Surrogate-model predictions for known or invented materials

Q: What does ML-r2SCAN meta-GGA give for orthorhombic O4 Rh1 Sr1 in Cmmm, orthorhombic?
A: The bulk modulus is 108 GPa.

Task: estimate the ML-r²SCAN+U result for cubic Ce3 Na1 O6 Tl2 in F4̄3m, cubic.
Answer: bulk modulus 65 GPa

Q: What does ML-r²SCAN+U give for monoclinic Au1 Co1 F5 in C2/c, monoclinic?
A: The bulk modulus is 43.5 GPa.

Q: What does ML-r2SCAN meta-GGA give for cubic Ga1 Ir1 Mg1 Ni1 in F4̄3m, cubic?
A: The bulk modulus is 171 GPa.

Q: What does ML-r²SCAN+rVV10 give for monoclinic La5 O7 in C2/m, monoclinic?
A: The bulk modulus is 119 GPa.

Q: What does ML-r²SCAN+rVV10 give for Cs2SnS4 in Pnma?
A: The bulk modulus is 17.7 GPa.

Task: estimate the ML-r2SCAN meta-GGA result for Pb3Sr3NbO8 in R-3m.
Answer: bulk modulus 67 GPa

Task: estimate the ML-r2SCAN meta-GGA result for Sc2Ca2N3 in C2/m.
Answer: bulk modulus 99 GPa